H12C14N5Cl (C2/c); ML-r2SCAN+rVV10; average electron effective mass 6 m_0
RuAu on amorphous Al2O3; ML-r2SCAN meta-GGA (remark: a learned potential made the glass; this method failed a lab check); metal gate effective work function 4.9 eV
Al3KFr2F12 (R-3m), neutral V_Al, Al-rich; ML-r2SCAN meta-GGA; ΔEf 16.0 eV
Sn(100) in contact with rutile-type GeO2(110); ML-r2SCAN+rVV10 (remark: this method failed a lab check); ideal work of separation (W_sep) 1.0 J/m^2